# Properties predicted by machine learning for materials that may not exist (not simulated directly)

formula, symmetry, case, theory, formation enthalpy [eV]
RuB2 (ruthenium boride), P63/mmc, "neutral missing B atom (VB), in the boron-rich limit", ML-DFT (r2SCAN), 0.4
AgSr4BiTe3 (silver strontium bismuth telluride), P63, "neutral missing Te atom (VTe), in the tellurium-rich limit", ML-r2SCAN+rVV10, 4.2
Mg2GaAlSe2S2, C2, "neutral missing Se atom (VSe), in the selenium-rich limit", ML-DFT (r2SCAN), 3.7
KBa7Bi3Te3 (potassium barium bismuth telluride), R3, "neutral missing Te atom (VTe), in the tellurium-rich limit", ML-r2SCAN+rVV10, 4.6
La2SnCl2 (lanthanum tin chloride), P-3m1, "neutral missing La atom (VLa), in the lanthanum-rich limit", ML-r2SCAN+rVV10, 4.7
IrO(NO3)2, P1, "neutral missing Ir atom (VIr), in the iridium-rich limit", ML-r2SCAN+rVV10, 4.6
MgAl12O19 (magnesium aluminum oxide), P63/mmc, "neutral missing O atom (VO), in the oxygen-rich limit", ML-DFT (r2SCAN), 7.0
Mo2SbS2, P21/m, "neutral Sb vacancy, Sb-rich", ML-DFT (r2SCAN), 1.8
Nb-Ni-Pt compound NbNiPt, P21/m, "neutral missing Ni atom (VNi), in the nickel-rich limit", ML-DFT (r2SCAN), 1.5
Mg2NiLa2O8 (magnesium nickel lanthanum oxide), C2/c, "neutral missing O atom (VO), in the oxygen-rich limit", ML-DFT (r2SCAN), 0.8
Y6CN, P-31c, "neutral missing N atom (VN), in the nitrogen-rich limit", ML-DFT (r2SCAN), 4.0
Ba-La-Al compound BaLaAl4, F-43m, "neutral missing La atom (VLa), in the lanthanum-rich limit", ML-DFT (r2SCAN), 2.4
NaCa3GaAs2Te2, P21/c, "neutral missing Te atom (VTe), in the tellurium-rich limit", ML-r2SCAN+rVV10, 4.4
Ga3Ge5Se4O, P-1, "neutral missing O atom (VO), in the oxygen-rich limit", ML-r2SCAN+rVV10, 3.7
Sc-Ta-Ga-Cu compound Sc2TaGa7Cu7, C2/m, "neutral missing Ga atom (VGa), in the gallium-rich limit", ML-DFT (r2SCAN), 1.3
Ta3FeN (tantalum iron nitride), Cmcm, "neutral missing N atom (VN), in the nitrogen-rich limit", ML-DFT (r2SCAN), 3.5